crystal, method, remark, modulus of elasticity [GPa]
non-crystalline Fe40Ni34B22Ga4, ML-r2SCAN, a learned potential made the glass; the modulus is about 15% above a fully relaxed glass's, 155
Pt77Co13N10 glass (3.289 g/cc), ML-r2SCAN+rVV10, a learned potential made the glass, 248
"Ta2O5-Nb2O5-TiO2 glass (19.8 mol% TiO2 and 15.3 mol% Nb2O5, balance Ta2O5)", ML-r2SCAN+rVV10, a learned potential made the glass, 89
Hf0.65Ta0.35O1.25N0.62 glass, ML-r2SCAN+rVV10, a learned potential made the glass, 155